# Predictions of a model fitted to DFT for materials that may not exist

PoGeO4 (211) surface [I41/a, tetragonal]
functional: an ML model of the study of adsorption in HSE06+D4 (starting from r2SCAN's structures)
HSE06-D4 adsorption energy of HCOO: -0.32 eV

CuAl [P63/mmc], (10-10) surface
functional: ML-DFT-r2SCAN
E_ads of OH (r2SCAN): -1.58 eV

UCr2O9 (-113) surface [P-1, triclinic]
functional: ML-DFT-r2SCAN
H adsorption energy (r2SCAN): -0.91 eV

Sc5Ge4 (010) surface [Cmce, orthorhombic]
functional: an ML model of the study of adsorption in HSE06+D4 (starting from r2SCAN+rVV10's structures)
HSE06-D4 adsorption energy of CO: -1.92 eV

Ta3Mo3C (001) surface [P4/nmm, tetragonal]
functional: ML-DFT-r2SCAN
F adsorption energy (r2SCAN): -1.53 eV

ZrMo2 (110) surface [I4/mmm, tetragonal]
functional: ML-DFT-r2SCAN
O adsorption energy (r2SCAN): -2.68 eV

Pd5C3Bi (0001) surface [P312, trigonal]
functional: an ML model of the study of adsorption in HSE06+D4 (starting from r2SCAN's structures)
H* adsorption energy ΔE_ads (hybrid DFT, HSE06+D4): -0.32 eV

Zr7Cu2Ag2Ge2C2 [R-3m], (0001) surface
functional: ML-RPBE
adsorption energy of atomic nitrogen at the GGA-RPBE level: 0.64 eV

Ti2Mn3 [C2/m], (001) surface
functional: ML-DFT-r2SCAN
F adsorption energy (r2SCAN): -2.36 eV

Mg2InTi3S8 (01-18) surface [R-3m, rhombohedral]
functional: an ML model of the study of adsorption in HSE06 (starting from r2SCAN's structures)
HSE06 adsorption energy of CO: -0.54 eV

BeAl2O4 (beryllium aluminate) [P21/m, monoclinic], (10-1) facet
functional: ML-RPBE
adsorption energy of atomic hydrogen at the GGA-RPBE level: 1.75 eV

L21 ScPt2Sn (331) surface
functional: ML-RPBE
energy of adsorption of CO (GGA-RPBE): -0.88 eV

FeIn6 (111) surface [Cmcm, orthorhombic]
functional: an ML model of the study of adsorption in HSE06+D4 (starting from r2SCAN's structures)
HSE06-D4 adsorption energy of H2O: -0.40 eV

TbRhGaH (001) surface [P4/nmm, tetragonal]
functional: ML-RPBE
energy of adsorption of OH (GGA-RPBE): -1.29 eV

GaTi6N4 (150) surface [Cmcm, orthorhombic]
functional: ML-DFT-r2SCAN
E_ads of OH (r2SCAN): -2.42 eV

TaRu5 (10-10) surface [P-62m, hexagonal]
functional: ML-RPBE
adsorption energy of atomic nitrogen at the GGA-RPBE level: -1.14 eV